Surrogate-model predictions for possibly hypothetical materials (not simulated directly):

| crystal | space group | system | theory | remark | result |
|---|---|---|---|---|---|
| Sn41Ge10Te49 glass | - | - | ML-r2SCAN with HSE06's shift | a learned potential made the glass; this method failed a lab check | estimated Tauc-plot optical bandgap 0.38 eV |
| La18Sc2Al4Ga2Fe | Immm | - | ML-r²SCAN | - | E_form -0.19 eV atom⁻¹ |
| Cs2NbCl6 | I4_1/amd, no. 141 | - | ML-r²SCAN | - | r2SCAN high-frequency relative permittivity 3.23 |
| Mn3Co | I4/mmm, no. 139 | - | ML-r²SCAN | - | estimated energy band gap 0.00 eV |
| Ni3(RhO3)2 | Pnnm, no. 58 | Ni vacancy migration, ion charge: 2, path: the easiest | ML-r2SCAN+U on a learned potential's paths | - | E_m 0.93 eV |
| LuCuThS4 | Fdd2 | - | ML-HSE | - | estimated energy band gap 2.33 eV |
| BaSnO3/LaLuO3 heterojunction, (001) orientation, at the in-plane lattice constant of SrSnO3 | - | - | an ML model of a dielectric-dependent hybrid with spin–orbit coupling | this method failed a lab check | band offset CBM(LaLuO3) − CBM(BaSnO3) 3.95 eV |
| ZrSiS/1L InSe | - | - | ML-r2SCAN+rVV10 | - | unrelaxed work of separation W_sep 0.30 J/m2 |
| Ra3GaN3 | Cmcm | - | ML-r²SCAN | - | B_0 48.8 GPa |
| Ag3Cu8AuO6 | P-1, no. 2 | - | ML-r2SCAN, quasi-harmonic to first order | - | α_V/3 at room temperature (r2SCAN) 6.5 10⁻⁶/K |
| AgPt2 | Fd-3m, no. 227 | - | ML-r²SCAN | - | electron-phonon resistivity at 300 K 10.3 μΩ·cm |
| TaCoC | Pmmn, no. 59 | - | ML-r2SCAN+rVV10 | - | E_form -0.33 eV atom⁻¹ |